ML-r2SCAN+rVV10 with HSE06 band edges gives Fm-3m LiI(110) on Pm-3m Sr3BiN(110) a VBO (film − the substrate) of -3.58 eV. ML-r2SCAN+rVV10 with HSE06 band edges gives a film of Ge(110) on AlWO<sub>4</sub>(20-1) a VBO (film − the substrate) of 1.83 eV. ML-r2SCAN+rVV10 with HSE06 band edges predicts that Fd-3m MgAl2O4(110) on C2/m Y2Si2O7(110) has a VBO (film − the substrate) of 0.08 eV. ML-r2SCAN+rVV10 with HSE06 band edges gives a film of hexagonal BN(0001) on CuScS<sub>2</sub>(11-20) a VBO (film − the substrate) of -1.70 eV. ML-r2SCAN+rVV10 with HSE06 band edges gives a film of CuBSe<sub>2</sub>(103) on cubic ZnS(110) a VBO (film − the substrate) of 1.44 eV. ML-r2SCAN+rVV10 with HSE06 band edges predicts that a film of HfS<sub>2</sub>(0001) on CuGaSe<sub>2</sub>(103) has a VBO (film − the substrate) of -1.01 eV. ML-r2SCAN+rVV10 with HSE06 band edges predicts that a film of Ba<sub>4</sub>Ta<sub>2</sub>O<sub>9</sub>(10-10) on InGaP<sub>2</sub>(100) [zincblende (110)] has a VBO (film − the substrate) of -1.45 eV. ML-r2SCAN+rVV10 with HSE06 band edges predicts that a film of KCl(100) on InP(110) has a VBO (film − the substrate) of -2.92 eV. ML-r2SCAN+rVV10 with HSE06 band edges gives a film of Bi<sub>2</sub>Se<sub>3</sub>O<sub>10</sub>(100) on La<sub>3</sub>TaO<sub>7</sub>(110) a VBO (film − the substrate) of -1.37 eV. ML-r2SCAN+rVV10 with HSE06 band edges predicts that Fd-3m C(111) on Pnma YScO3(100) has a VBO (film − the substrate) of 2.23 eV. ML-r2SCAN+rVV10 with HSE06 band edges predicts that Cmc21 Bi2SiO5(100) on P63/mmc MoSe2(0001) has a VBO (film − the substrate) of -2.22 eV. ML-r2SCAN+rVV10 with HSE06 band edges gives a film of SrS(100) on RbNdS<sub>2</sub>(10-14) (remark: 4f levels left out) a VBO (film − the substrate) of -0.08 eV. ML-r2SCAN+rVV10 with HSE06 band edges predicts that a film of LaOF(001) on ZnGa<sub>2</sub>O<sub>4</sub>(100) has a VBO (film − the substrate) of 0.93 eV. ML-r2SCAN+rVV10 with HSE06 band edges gives Pm-3m SrTiO3(110) on R-3 Ba2BiSbO6(01-12), fit 3 a VBO (film − the substrate) of -1.91 eV. ML-r2SCAN+rVV10 with HSE06 band edges predicts that P21/c SrNb2O6(101) on Fd-3m Si(100) has a VBO (film − the substrate) of -3.63 eV. ML-r2SCAN+rVV10 with HSE06 band edges gives a film of SiO<sub>2</sub>(100) [I-42d] on Li<sub>2</sub>AgSb(110) a VBO (film − the substrate) of -5.71 eV. ML-r2SCAN+rVV10 with HSE06 band edges predicts that F-43m GaP(111)A on I-42d CuInSe2(103) has a VBO (film − the substrate) of -0.29 eV. ML-r2SCAN+rVV10 with HSE06 band edges predicts that a film of TmOI(001) on GeF<sub>2</sub>(100) (remark: 4f levels left out) has a VBO (film − the substrate) of 0.50 eV. ML-r2SCAN+rVV10 with HSE06 band edges predicts that a film of CdSnP<sub>2</sub>(100) on CuInS<sub>2</sub>(101) has a VBO (film − the substrate) of 0.11 eV. ML-r2SCAN+rVV10 with HSE06 band edges gives a film of ZnSe(111)A on CdTe(111)B a VBO (film − the substrate) of -0.34 eV. ML-r2SCAN+rVV10 with HSE06 band edges gives Pnma BeAl2O4(101) on Pnma LaRhO3(110) a VBO (film − the substrate) of -1.97 eV. ML-r2SCAN+rVV10 with HSE06 band edges predicts that Fd-3m Si(110) on Pnma LaRhO3(001) has a VBO (film − the substrate) of 0.98 eV. ML-r2SCAN+rVV10 with HSE06 band edges predicts that a film of Ca<sub>3</sub>PN(110) on cubic HfO<sub>2</sub>(111) has a VBO (film − the substrate) of 5.07 eV. ML-r2SCAN+rVV10 with HSE06 band edges gives a film of CaMg<sub>2</sub>As<sub>2</sub>(0001) on Sr<sub>2</sub>PdO<sub>3</sub>(001) a VBO (film − the substrate) of 1.48 eV.